Machine-learning estimates, not calculations

Task: estimate the ML-r2SCAN+rVV10 result for Fm-3m Co2MnSi(110) on Fm-3m Co2FeAl(110).
Answer: W_sep 5.58 J/m²

Task: estimate the ML-r2SCAN+rVV10 result for cubic ZnTe (110) on cubic K2Se (110).
Answer: W_sep 0.48 J/m²

Task: estimate the ML-r2SCAN+rVV10 result for Pnma Ni3B(001) on Pm-3n Mo3Ge(100).
Answer: W_sep 5.14 J/m²

Q: What does ML-r2SCAN+rVV10 give for tetragonal Pd4S (100) on α-Ta (110)?
A: The W_sep is 4.83 J/m².

Q: What does ML-r2SCAN+rVV10 give for cubic Ir (110) on orthorhombic Ag3Sn (001)?
A: The W_sep is 3.36 J/m².

Task: estimate the ML-r2SCAN+rVV10 result for Pm-3m Ni3Si(110) on I4/mcm CuAl2(110).
Answer: W_sep 4.51 J/m²

Task: estimate the ML-r2SCAN+rVV10 result for Pm-3m TiRe(111) on I-42m Cu2HgGeS4(110) (remark: this method failed a lab check: work of separation).
Answer: W_sep 3.48 J/m²

Task: estimate the ML-r2SCAN+rVV10 result for hexagonal InN (10-10) on cubic BaSnO3 (100).
Answer: W_sep 1.69 J/m²